{"formula": "HfY", "sg": "Fm-3m", "xc": "ML-r2SCAN", "bulk modulus [GPa]": 61}
{"formula": "Cd2SiS4", "sg": "I-4", "case": "neutral sulfur vacancy (V(S)), S-rich", "xc": "ML-r2SCAN+rVV10", "defect formation energy [eV]": 2.77}
{"formula": "a-Sc0.9Lu0.1O1.5/ML MoTe2 gate stack", "xc": "ML-r2SCAN with hybrid band edges", "remark": "a learned potential made the glass; this method failed a lab check", "electron barrier [eV]": 2.37}
{"formula": "Zr2ZnN(0001)", "sg": "P6_3/mmc", "xc": "ML-r2SCAN", "work function [eV]": 4.30}
{"formula": "PtAu2Ga6(011)", "sg": "Immm", "xc": "ML-r2SCAN", "work function [eV]": 4.42}
{"formula": "MgZnS2(101)", "sg": "I-42d", "case": "from the bulk band edges", "xc": "ML-HSE06", "ionization potential [eV]": 7.14}
{"formula": "H32C31N4Cl2O5", "sg": "P1", "xc": "ML-r2SCAN+rVV10", "hole mass [m_e]": 15.7}
{"formula": "cubic NaF (100) on rhombohedral SbI3 (10-11)", "xc": "ML-r2SCAN+rVV10", "remark": "this method failed a lab check", "work of separation [J/m²]": 0.16}
{"formula": "I-42d AgAlS2(101) on Fd-3m Lu2Ti2O7(110)", "xc": "ML-r2SCAN+rVV10 with HSE06 band edges", "valence offset (film less substrate) [eV]": 2.06}
{"formula": "Sc3IrGa3Al2", "sg": "P-62m", "xc": "ML-r2SCAN", "bulk modulus [GPa]": 109}
{"formula": "Ir(111) on MgGa2O4(001) (spinel structure)", "xc": "ML-r2SCAN+rVV10 with HSE06 band edges", "electron barrier [eV]": 2.08}
{"formula": "NaC6F5", "sg": "Cmcm", "case": "neutral sodium vacancy (V(Na)), Na-rich", "xc": "ML-r2SCAN+rVV10", "defect formation energy [eV]": 4.75}
{"formula": "MgP2Se6", "sg": "R3", "xc": "ML-r2SCAN+rVV10", "mean electron mass [electron masses]": 1.18}
{"formula": "Cu2HgSiTe2S2", "sg": "C2", "xc": "ML-r2SCAN", "remark": "without LO-TO splitting", "top optical phonon [cm⁻¹]": 459}
{"formula": "Rh dissolved in Co (hcp) at 650 K", "xc": "ML-r2SCAN", "free energy of segregation to grain boundaries [eV]": -0.18}
{"formula": "Hf2TiAlN", "sg": "P4/mmm", "xc": "ML-r2SCAN+U", "bulk modulus [GPa]": 162}
{"formula": "amorphous Ti0.8Hf0.2O2 on GaAs", "xc": "ML-r2SCAN with hybrid band edges", "remark": "a learned potential made the glass; this method failed a lab check", "electron barrier [eV]": 0.73}
{"formula": "trigonal Ag2F (01-11) on trigonal HfS2 (0001)", "xc": "ML-r2SCAN+rVV10", "remark": "this method failed a lab check", "work of separation [J/m²]": 0.61}
{"formula": "glassy Si0.35N0.61O0.04 (mass density 2.838 g cm⁻³)", "xc": "ML-r2SCAN+rVV10", "remark": "a learned potential made the glass", "Young's modulus [GPa]": 245}
{"formula": "NbNi2Ru", "sg": "I-4m2", "xc": "ML-r2SCAN", "shear modulus [GPa]": 102}
{"formula": "MgMnO3(01-12)", "sg": "R-3m", "case": "from the bulk band edges", "xc": "ML-HSE06", "ionization potential [eV]": 7.42}
{"formula": "MoO2F", "sg": "Pc", "xc": "ML-r2SCAN+U", "mean electron mass [electron masses]": 0.77}
{"formula": "bilayer MgCl2", "xc": "ML-r2SCAN+rVV10", "remark": "this method failed a lab check", "work of separation [J/m²]": 0.168}
{"formula": "ZnSiO3", "sg": "Ibam", "xc": "ML-PBE0", "predicted band gap [eV]": 6.23}